Surrogate-model predictions

formula & theory & remark & work per unit area to separate the interface into two free surfaces [J/m^2] \\
\hline
Im-3m Li(110) on Fm-3m CaO(100) & ML-r2SCAN+rVV10 & this method failed a lab check: work of separation & 0.7 \\
Pm-3m TbZn(111) on Fm-3m SrO(100) & ML-r2SCAN+rVV10 & this method failed a lab check: work of separation & 1.2 \\
ZnSb(100) on a Si(110) substrate & ML-r2SCAN+rVV10 & - & 1.5 \\
SrAg5(0001) on a Fe(110) substrate & ML-r2SCAN+rVV10 & - & 2.5 \\
ThRh3(100) on a LuIr2(100) substrate & ML-r2SCAN+rVV10 & - & 4.5 \\
Ni3C(11-23) on an YbHg(110) substrate & ML-r2SCAN+rVV10 & - & 3 \\
HoHg(110) on a ScB12(111) substrate & ML-r2SCAN+rVV10 & - & 3.5 \\
TbMg(110) on a GaP(100) substrate & ML-r2SCAN+rVV10 & this method failed a lab check: work of separation & 2.4 \\
Pm-3m LaCd(110) on F-43m AlAs(110) & ML-r2SCAN+rVV10 & this method failed a lab check: work of separation & 1.8 \\
PtAl(100) on a NiB(111) substrate & ML-r2SCAN+rVV10 & - & 2.6 \\
ThRh3(110) on a Hf5Ge3(10-10) substrate & ML-r2SCAN+rVV10 & - & 5.5 \\
Bi2Ir2O7(100) on a Ba2ZrS4(001) substrate & ML-r2SCAN+rVV10 & this method failed a lab check: work of separation & 1.2 \\
Immm V3B4(001) on P63/mmc LiO(0001) & ML-r2SCAN+rVV10 & this method failed a lab check: work of separation & 4.4 \\
Cmce Ga(100) on P63/mmc Hf2S(0001) & ML-r2SCAN+rVV10 & - & 3.3 \\
TiTc(111) on a Sb(0001) substrate & ML-r2SCAN+rVV10 & - & 3.4 \\
NiS(02-21) on an YN(100) substrate & ML-r2SCAN+rVV10 & this method failed a lab check: work of separation & 1.4 \\